Surrogate-model predictions

Molybdenum migration by the vacancy mechanism in SiC (P63mc) (4H, on C's site, paired with a vacancy of C, charge +1) was studied in ML-predicted HSE06, where its rate-limiting migration barrier equals 5.51 eV. Within ML-estimated HSE06, Y on the Ga sublattice immediately neighbouring a single Ge atom replacing Ga in wurtzite GaN is found to have a binding energy (positive if they attract) (Ge_Ga(+1) + Y_Ga(0) → Ge_Ga–Y_Ga(+1)) of 0.06 eV.